Estimates for ideal, clean interfaces

Mo(111) (Im-3m) covered by Ni3N(0001) (P6322) by ML-r²SCAN+rVV10 -> work per unit area to separate the interface into two free surfaces 4.6 J/m^2
CaTe(100) (Fm-3m) covered by BAsO4(100) (I-4) by ML-r²SCAN+rVV10 -> work per unit area to separate the interface into two free surfaces 0.5 J/m^2
Ir(111)/BaO(001) interface by ML-r²SCAN+rVV10 (remark: this method failed a lab check: a work of adhesion's change between two substrates) -> reversible work per unit area to separate the interface into two free surfaces 0.9 J/m^2
Xe(110) (Fm-3m) covered by LaSn3(100) (Pm-3m) by ML-r²SCAN+rVV10 (remark: this method failed a lab check: work of separation) -> work per unit area to separate the interface into two free surfaces 0.2 J/m^2
Hf(0001)/LaGaO3(100) interface by ML-r²SCAN+rVV10 (remark: this method failed a lab check: a work of adhesion's change between two substrates) -> reversible work per unit area to separate the interface into two free surfaces 3.4 J/m^2
P4/mmm NbRu(111) on Pm-3m VTc(111) by ML-r²SCAN+rVV10 -> work per unit area to separate the interface into two free surfaces 5.1 J/m^2
Im-3m Ta(110) on P63/mmc Nd(0001) by ML-r²SCAN+rVV10 -> work per unit area to separate the interface into two free surfaces 3 J/m^2
Dy2O3(110) (Ia-3) covered by HfMo2(110) (Fd-3m) by ML-r²SCAN+rVV10 (remark: this method failed a lab check: work of separation) -> work per unit area to separate the interface into two free surfaces 2.5 J/m^2